Machine-learning estimates, not calculations

| formula | method | remark | interfacial work of separation [J/m²] |
|---|---|---|---|
| tetragonal TiAl(001) on hexagonal LaBr₃(101̄0) | estimated r2SCAN+rVV10 | this method failed a lab check: work of separation | 0.81 |
| orthorhombic LaAsTe(100) on hexagonal CdSe(101̄0) | estimated r2SCAN+rVV10 | - | 0.79 |